ML-HSE06+SOC gives the Al₀.₁₂₅Ga₀.₈₇₅As₀.₅₆₂₅Sb₀.₄₃₇₅–In₀.₁₈₇₅Al₀.₈₁₂₅As₀.₅Sb₀.₅ heterointerface on InP(001) (remark: this method failed a lab check) a hole barrier from the first layer into the second of 0.23 eV.
ML-r2SCAN meta-GGA gives crystalline IrTa deposited on a-HfSiO₄ (remark: a learned potential made the glass) a unrelaxed work of separation of 2.54 J/m².
ML-r2SCAN+rVV10 gives Ba2LaGe4As6 (P21/c) a shear modulus of 28.5 GPa.
ML-r2SCAN+rVV10 predicts that amorphous aluminum-carbon-nitrogen-hydrogen (45 at.% Al, 5 at.% C, 23 at.% N and 27 at.% H, ρ = 2.038 g/cm³) (remark: a learned potential made the glass) has a formation energy of -1.02 eV/atom.
ML-r2SCAN meta-GGA gives a (100)-oriented surface of strontium chlorovanadate (C2/c) an ionization potential of 6.15 eV.
ML-r2SCAN meta-GGA gives amorphous Si₃₀.₁La₁₀O₂₉.₄N₃₀.₆ (remark: a learned potential made the glass) a static dielectric constant of 12.0.
ML-r2SCAN+rVV10 predicts that Bi (0001)/SrMoO₄ (001) (scheelite structure) (remark: this method failed a lab check) has a work of separation of 0.30 J/m².
ML-r2SCAN+rVV10 gives P63/mmc Er(0001) on I4/mmm Sr3Ti2O7(001) (remark: this method failed a lab check) a work of separation of 1.76 J/m².
ML-r2SCAN meta-GGA gives a (001)-oriented surface of AlGd₅Lu₆O₁₈ (Cm) a surface energy of 1.24 J/m².
ML-HSE06 hybrid DFT gives Ca₃Cl₂₆Na₆SnTh₃ (P4₂/mnm) an estimated band gap of 3.93 eV.
ML-r2SCAN meta-GGA predicts that AlMnSe₇Y₃ (P6₃) (T = 300 K) has an isotopically pure lattice thermal conductivity of 1.08 W/(m K).
ML-HSE06 hybrid DFT predicts that the point defect O_{As} in AsMg₂P₃Si₂ (C2) (remark: further charges may be stable) has a transition level above valence band (0/-1) of 1.40 eV.